Learned estimates of DFT results (not first-principles results)

We ran ML-r²SCAN+rVV10 on Se82Hf18 glass (remark: a learned potential made the glass) and found that its E is 21.8 GPa. We ran ML-r²SCAN+rVV10 on Se51La35S9P5 glass (remark: a learned potential made the glass) and found that its E is 43.8 GPa. We ran ML-r²SCAN+rVV10 on ZnO-SiO2-SnO2 glass (16 mol% SiO2 and 10 mol% SnO2, balance ZnO) (remark: a learned potential made the glass) and found that its E is 94 GPa. We ran ML-r²SCAN+rVV10 on Al0.89Sr0.11O0.71N0.49 glass (remark: a learned potential made the glass) and found that its E is 162 GPa. When In2O3/SiO2-doped SnO2 glass (13.6 mol% In2O3 and 6.8 mol% SiO2) is calculated with ML-r²SCAN+rVV10 (remark: a learned potential made the glass), the E is 120 GPa. When Sb82Ge18 glass is calculated with ML-r²SCAN+rVV10 (remark: a learned potential made the glass), the E is 34.1 GPa. We ran ML-r²SCAN+rVV10 on amorphous In40Sn37Bi23 oxide (remark: a learned potential made the glass) and found that its E is 93 GPa. We ran ML-r²SCAN+rVV10 on P2O5-In2O3-SnO2 glass (24.6 mol% SnO2 and 15.8 mol% In2O3, balance P2O5) (remark: a learned potential made the glass) and found that its E is 60 GPa. When P2O5/B2O3/La2O3-doped SiO2 glass (2.6 mol% P2O5, 1.6 mol% B2O3 and 1.6 mol% La2O3) is calculated with ML-r²SCAN+rVV10 (remark: a learned potential made the glass), the E is 63 GPa. We ran ML-r²SCAN+rVV10 on S81Ge13Se6 glass (remark: a learned potential made the glass) and found that its E is 10.7 GPa. We ran ML-r²SCAN+rVV10 on Si0.13B0.35N0.2H0.32 glass (2.801 g/cc) (remark: a learned potential made the glass) and found that its E is 323 GPa. We ran ML-r²SCAN+rVV10 on HfO2-ZrO2-Ta2O5 glass (20 mol% ZrO2 and 5.3 mol% Ta2O5, balance HfO2) (remark: a learned potential made the glass) and found that its E is 144 GPa. When Si0.57B0.43O0.97N0.54 glass is calculated with ML-r²SCAN+rVV10 (remark: a learned potential made the glass), the E is 90 GPa. When Ta2O5-TiO2-ZrO2 glass (28.2 mol% Ta2O5 and 20.5 mol% ZrO2, balance TiO2) is calculated with ML-r²SCAN+rVV10 (remark: a learned potential made the glass), the E is 106 GPa. When amorphous Ni55Te27Pb18 oxide is calculated with ML-r²SCAN+rVV10 (remark: a learned potential made the glass), the E is 52.1 GPa. When S76Ge24 glass is calculated with ML-r²SCAN+rVV10 (remark: a learned potential made the glass), the E is 11.6 GPa. When Sc2O3-PbO-Ta2O5 glass (34.3 mol% Sc2O3 and 11.7 mol% Ta2O5, balance PbO) is calculated with ML-r²SCAN+rVV10 (remark: a learned potential made the glass), the E is 68 GPa. When Ta2O5-BaO-ZrO2-SiO2 glass (24.1 mol% BaO, 17 mol% ZrO2 and 17 mol% SiO2, balance Ta2O5) is calculated with ML-r²SCAN+rVV10 (remark: a learned potential made the glass), the E is 78 GPa. When Si0.46C0.54 glass (2.216 g/cc) is calculated with ML-r²SCAN+rVV10 (remark: a learned potential made the glass), the E is 175 GPa. We ran ML-r²SCAN+rVV10 on amorphous Si45N20H35 at 2.522 g/cm³ (remark: a learned potential made the glass) and found that its E is 136 GPa. When amorphous Si38Y32Zr30 oxynitride with 8% N is calculated with ML-r²SCAN+rVV10 (remark: a learned potential made the glass), the E is 107 GPa. When Nb2O5-TiO2-WO3-BaO glass (23.8 mol% TiO2, 11.1 mol% WO3 and 6.3 mol% BaO, balance Nb2O5) is calculated with ML-r²SCAN+rVV10 (remark: a learned potential made the glass), the E is 64 GPa. We ran ML-r²SCAN+rVV10 on Sb33Al29Hf25Se13 glass (remark: a learned potential made the glass) and found that its E is 68 GPa. We ran ML-DFT-r2SCAN on Co61P18Ge11Zr10 glass (remark: a learned potential made the glass; the modulus is about 15% above a fully relaxed glass's) and found that its E is 157 GPa.